Machine-learning estimates, not calculations

HfZrO4 (Pc), Cu on Hf's site next to Zn on Hf's site, an ordered alloy; surrogate HSE06; pairing energy for (Cu_Hf-Zn_Hf)^{+1} formed from Cu_Hf^{+1} + Zn_Hf^{0} (energy released on pairing): 1.12 eV
GaP (gallium monophosphide), Cu–Mn defect pair (Cu_i–Mn_i); surrogate HSE06 (remark: shallow levels aren't counted); (+2/+1) thermodynamic transition level above the valence band edge: 0.92 eV